Cr(110)–ML GaTe interface / ML-r2SCAN+rVV10 with HSE06 band edges (remark: this method failed a lab check) / electron barrier height: 0.63 eV
monoclinic K2HAsO4·6H2O (space group Cc) / ML-HSE06, on the structure from r2SCAN / high-frequency dielectric constant (HSE06): 2.16
hexagonal CdS (space group P63mc), In_Cd, in the growth environment that most promotes this defect / ML-r2SCAN+rVV10 with HSE06 band edges (remark: further charges may be stable) / defect formation enthalpy with the Fermi energy at midgap: -0.58 eV
Sc2O3(110) contacted by SrTl(110) / ML-r2SCAN+rVV10 with HSE06 band edges (remark: this method failed a lab check) / electron barrier height: 1.29 eV